Surrogate-model predictions

Within ML-predicted HSE06, Na on Zr's site next to Sc on Zr's site in monoclinic ZrO2 (P21/c) (remark: shallow levels aren't counted) is found to have a charge-state transition level (1−/2−) referenced to the VBM of 1.22 eV.